Estimated by a model fitted to DFT

{"compound": "hexagonal MoTe₂(0001) covered by rhombohedral Bi₃Se₄(0001)", "method": "ML-predicted r2SCAN+rVV10", "remark": "this method failed a lab check: work of separation", "separation work [J m⁻²]": 0.2}
{"compound": "RuAl(110) in contact with Sr-ended SrSnO₃(010)", "method": "ML-predicted r2SCAN+rVV10", "remark": "this method failed a lab check: a work of adhesion's change between two substrates", "ideal work of separation (W_sep) [J m⁻²]": 0.9}
{"compound": "orthorhombic ZrPtGe(001) covered by α-Pt₂Si(101)", "method": "ML-predicted r2SCAN+rVV10", "separation work [J m⁻²]": 3.6}
{"compound": "cubic PtSn₂(110) covered by hexagonal Ta₃AlC₂(0001)", "method": "ML-predicted r2SCAN+rVV10", "separation work [J m⁻²]": 3.1}
{"compound": "hexagonal NbN(101̄0) covered by rhombohedral HgIn(011̄2)", "method": "ML-predicted r2SCAN+rVV10", "separation work [J m⁻²]": 1.1}
{"compound": "orthorhombic BaBr₂(100) covered by cementite-type Cr₃C(001)", "method": "ML-predicted r2SCAN+rVV10", "remark": "this method failed a lab check: work of separation", "separation work [J m⁻²]": 1}
{"compound": "antifluorite Na₂O(110) covered by cubic ZrRu(100)", "method": "ML-predicted r2SCAN+rVV10", "remark": "this method failed a lab check: work of separation", "separation work [J m⁻²]": 2}
{"compound": "cubic CdTe(100) covered by trigonal SrMg₂Sb₂(101̄1)", "method": "ML-predicted r2SCAN+rVV10", "separation work [J m⁻²]": 0.6}
{"compound": "trigonal Te(101̄0) covered by cubic FeSi(100)", "method": "ML-predicted r2SCAN+rVV10", "separation work [J m⁻²]": 1.8}
{"compound": "trigonal Sc₂C(011̄1) covered by tetragonal TaAs(103)", "method": "ML-predicted r2SCAN+rVV10", "separation work [J m⁻²]": 2.2}
{"compound": "rock-salt LiF(100) covered by monoclinic Ni₃Sn₄(100)", "method": "ML-predicted r2SCAN+rVV10", "remark": "this method failed a lab check: work of separation", "separation work [J m⁻²]": 0.5}
{"compound": "TiSi₂(001) (Fddd) covered by hexagonal Sr(101̄0)", "method": "ML-predicted r2SCAN+rVV10", "separation work [J m⁻²]": 1.6}
{"compound": "monoclinic Te₂O₅(001) covered by orthorhombic PbO(100)", "method": "ML-predicted r2SCAN+rVV10", "separation work [J m⁻²]": 0.3}
{"compound": "tetragonal MoSi₂(110) covered by cubic LaRh₂(100)", "method": "ML-predicted r2SCAN+rVV10", "separation work [J m⁻²]": 3.5}
{"compound": "F-43m ZnS(110) on R-3m BaTiF6(11-20)", "method": "ML-predicted r2SCAN+rVV10", "separation work [J m⁻²]": 0.2}
{"compound": "hexagonal AgCoO₂(0001) covered by trigonal TiTe₂(0001)", "method": "ML-predicted r2SCAN+rVV10", "remark": "this method failed a lab check: work of separation", "separation work [J m⁻²]": 1.2}